Surrogate-model predictions

At the surrogate HSE06 level, the (Fᵢ + N_{Si}) complex in 4H-SiC (remark: shallow levels aren't counted) shows a (−/2−) double acceptor level above the valence band of 2.87 eV.